Estimates, from a fitted model

Columns: ML-estimated highest optical phonon frequency [cm⁻¹]; ML-estimated thermal conductivity [W/(cm K)]; ML-estimated average atomic volume [Å³]
MgAgBO3 = 1290 0.0287 10.88
ZrTi0.8Nd0.2 = 229 0.109 21.9
Co0.65Ir0.35CS3 (R-3c) = 1113 0.0343 17.83
Hg6As4PbCl6 = 282 0.00476 25.7
Cs0.1K0.9O2 (I4/mmm) = 1175 0.0132 19.13
YbSi = 333 0.149 21.4
In3ZrZn4N7 = 685 0.071 12.87
Er6Sr4Ti6Sn2O29 = 806 0.0142 12.38